Values estimated by a neural network for materials that may not exist (not calculations)

ML-r2SCAN+rVV10 with HSE06 band edges gives a Fm3̄m Al (110) contact on P3̄c1 Mg₄Nb₂O₉ (0001) (remark: this method failed a lab check) an n-type Schottky barrier height of 0.88 eV.
ML-r2SCAN+rVV10 with HSE06 band edges gives a C2/m CuAl (112̄) contact on P3̄m1 SrMg₂N₂ (0001) (remark: this method failed a lab check) an n-type Schottky barrier height of 1.44 eV.